Estimates, from a fitted model

# ML-estimated band gap [electron volts]; ML-estimated melting point [K]
In6Se10Pb, 1.58 1104
Zr0.94Sn0.06S2 (#164), 1.76 1613
Cl9Sb2Tl3, 2.97 605
TlSbO2, 2.27 915
MoTaNaO6, 3.37 1421
Cr2Ni4Se2O5, 1.30 1622
Bi2Cl12Cs4Cu, 2.06 773
Li2Ge2S5, 3.28 893
Ag2BaSe2 (#62), 1.63 1382
B2O2.2S0.8, 5.29 568
ZnIn1.85Ga0.15TeSe3 (#1), 1.74 1242
Ga0.2Al0.8N (#194), 5.17 2287
ZnHoSbO, 1.09 1707
P0.92Sb0.08, 0.64 874
ZnRb3B5O10, 4.66 1044
ScPtF5, 3.35 1084
Rb2BaGeS4, 3.70 1275
La0.4Ti1.6O2.28N0.66, 0.63 2202
HgAg2Mg2Te2O8, 3.11 1050
ScKSiS4, 2.81 1289
BaSe0.96O0.04, 3.38 2012
Bi2ZnTl2S5, 1.22 941
Tl0.2Ag0.8InSe2, 1.18 1009
ZnSb2WO7, 3.28 1124